Surrogate-model predictions

diamond cubic Si, vanadium in an interstitial position complexed with boron at a substitutional site by surrogate HSE06 → binding energy (positive if they attract) (B_Si(-1) + vanadium_i(+1) → B_Si–vanadium_i(0)) 0.56 eV
rhombohedral LaAlO3, nearest-neighbor pair of P at a La site and N at an O site by surrogate HSE06 → binding energy associated with N_O(-1) + P_La(+2) → N_O–P_La(+1) 1.31 eV
monoclinic HfO2 (space group P21/c), nearest-neighbor pair of substitutional Nb on the Hf sublattice and Cu replacing a Hf atom by ML-estimated HSE06 → binding energy for all-neutral constituents 3.3 eV
hexagonal La2O3, substitutional Zn on the La site next to Sc occupying one La site by ML-estimated HSE06 → binding energy (positive if they attract) (Sc_La(0) + Zn_La(0) → Sc_La–Zn_La(0)) 0.26 eV
rutile TiO2 (space group P42/mnm), single Cr interstitial in the first coordination shell of F at a site normally held by O by ML-HSE06 → defect-pair binding energy for F_O(+1) + Cr_i(0) → F_O–Cr_i(+1) 0.15 eV
zinc-blende GaSb, complex of beryllium replacing a gallium atom and phosphorus in place of one gallium atom by ML-predicted HSE06 → binding energy for Be_Ga(-1) + P_Ga(0) → Be_Ga–P_Ga(-1) 0.12 eV
wurtzite GaN (space group P63mc), Cl on the N sublattice and the Ga vacancy on neighbouring sites by ML-predicted HSE06 → fixed-charge binding energy (q = +2) 2.26 eV
quartz-type GeO2, K_Ge-W_Ge complex by ML-estimated HSE06 → binding energy (attraction positive) for K_Ge(-2) + W_Ge(+2) → K_Ge–W_Ge(0) 3.24 eV